Within ML-r²SCAN + spin-orbit coupling, monoclinic MgSrTe2 (Cm, #8) is found to have a conduction spin splitting of 0.0 meV. Within ML-r²SCAN + spin-orbit coupling, triclinic H28N25O4 (P1, #1) is found to have a conduction spin splitting of 0.0 meV. CaAl2F8 (P2/c) was studied in ML-r²SCAN + spin-orbit coupling, where its conduction spin splitting equals 0.0 meV. Within ML-r²SCAN + spin-orbit coupling, TiF2Br2 (P2/c) is found to have a conduction spin splitting of 0.0 meV. monoclinic LuN12W4Y3 (P21/m, #11) was studied in ML-r²SCAN + spin-orbit coupling, where its conduction spin splitting equals 0.0 meV. Within ML-r²SCAN + spin-orbit coupling, monoclinic NaO5SnTa (C2/c, #15) is found to have a conduction spin splitting of 0.0 meV. rhombohedral AlInMnS4 (R32, #155) was studied in ML-r²SCAN + spin-orbit coupling, where its conduction spin splitting equals 0.0 meV. Within ML-r²SCAN + spin-orbit coupling, cubic F6LiP (Fm-3m, #225) is found to have a conduction spin splitting of 0.0 meV. Within ML-r²SCAN + spin-orbit coupling, orthorhombic CsCuLa2OS3 (Cmcm, #63) is found to have a conduction spin splitting of 0.0 meV. triclinic C3H6LiO7Sn (P-1, #2) was studied in ML-r²SCAN + spin-orbit coupling, where its conduction spin splitting equals 0.0 meV. Within ML-r²SCAN + spin-orbit coupling, C6H14P8NiO2 (P21/c) is found to have a conduction spin splitting of 0.0 meV. Within ML-r²SCAN + spin-orbit coupling, triclinic C10H17ClO5S (P-1, #2) is found to have a conduction spin splitting of 0.0 meV. tetragonal Bi3F3O4Sr (I4mm, #107) was studied in ML-r²SCAN + spin-orbit coupling, where its conduction spin splitting equals 7.0 meV. tetragonal Ag2Cs2Se4Zr (P42/mcm, #132) was studied in ML-r²SCAN + spin-orbit coupling, where its conduction spin splitting equals 0.0 meV. tetragonal H4K2Pd (P42/mnm, #136) was studied in ML-r²SCAN + spin-orbit coupling, where its conduction spin splitting equals 0.0 meV. triclinic B16BrH15N2O2S (P-1, #2) was studied in ML-r²SCAN + spin-orbit coupling, where its conduction spin splitting equals 0.0 meV. Within ML-r²SCAN + spin-orbit coupling, orthorhombic Ba5F5InLiN3 (Pnma, #62) is found to have a conduction spin splitting of 0.0 meV. Within ML-r²SCAN + spin-orbit coupling, orthorhombic I9KNa6Tl2 (Immm, #71) is found to have a conduction spin splitting of 0.0 meV. triclinic Br2Ca2S (P-1, #2) was studied in ML-r²SCAN + spin-orbit coupling, where its conduction spin splitting equals 0.0 meV. monoclinic O8PtS2 (C2/m, #12) was studied in ML-r²SCAN + spin-orbit coupling, where its conduction spin splitting equals 0.0 meV. monoclinic As2In2Na2O (C2/m, #12) was studied in ML-r²SCAN + spin-orbit coupling, where its conduction spin splitting equals 0.0 meV. orthorhombic Ge7H4N2O2 (P212121, #19) was studied in ML-r²SCAN + spin-orbit coupling, where its conduction spin splitting equals 0.2 meV. monoclinic Ca3MgO8Si2 (C2/c, #15) was studied in ML-r²SCAN + spin-orbit coupling, where its conduction spin splitting equals 0.0 meV. BaCa3Cl4F4 (P3112) was studied in ML-r²SCAN + spin-orbit coupling, where its conduction spin splitting equals 0.1 meV. monoclinic KSb2Se6U (P21/c, #14) was studied in ML-r²SCAN + spin-orbit coupling, where its conduction spin splitting equals 0.0 meV. Within ML-r²SCAN + spin-orbit coupling, triclinic Br3ClGe9H10O (P-1, #2) is found to have a conduction spin splitting of 0.0 meV. trigonal Ge3O8Sr2 (P-3, #147) was studied in ML-r²SCAN + spin-orbit coupling, where its conduction spin splitting equals 0.0 meV. Within ML-r²SCAN + spin-orbit coupling, orthorhombic Be2GeS4 (Pmn21, #31) is found to have a conduction spin splitting of 0.0 meV. Within ML-r²SCAN + spin-orbit coupling, orthorhombic O4PRbTl2 (Imm2, #44) is found to have a conduction spin splitting of 6.6 meV. monoclinic AgBiO6Zr2 (C2/c, #15) was studied in ML-r²SCAN + spin-orbit coupling, where its conduction spin splitting equals 0.0 meV. Within ML-r²SCAN + spin-orbit coupling, rhombohedral AlFO (R-3m, #166) is found to have a conduction spin splitting of 0.0 meV. cubic BiFr2I6Li (Fm-3m, #225) was studied in ML-r²SCAN + spin-orbit coupling, where its conduction spin splitting equals 0.0 meV.